Compound & Space group & System & Method & IP [eV] \\
\hline
rhombohedral Cd4MgSe5 & R3m & (11-20) surface, from the bulk band edges & ML-r²SCAN+rVV10 & 6.02 \\
trigonal RuCoCaO6 & P312 & (11-22) surface, from the bulk band edges & ML-r²SCAN+U & 6.42 \\
Ag2CdSiS2Se2 & C2 & (001) surface, from the bulk band edges & ML-HSE06 hybrid DFT & 5.73 \\
monoclinic SnPt2S6 & C2/m & (20-1) surface, from the bulk band edges & ML-HSE06 hybrid DFT & 6.54 \\
orthorhombic NaB12C2 & Imma & (031) surface, from the bulk band edges & ML-r2SCAN meta-GGA & 5.26 \\
monoclinic V2ZnSrO7 & P2_1/c & (10-1) surface, from the bulk band edges & ML-HSE06 hybrid DFT & 8.49 \\
monoclinic CrCsP2TeS6 & C2 & (201) surface, from the bulk band edges & ML-HSE06 hybrid DFT & 6.08 \\
orthorhombic ZnK2S2 & Ibam & (010) surface, from the bulk band edges & ML-HSE06 hybrid DFT & 4.46 \\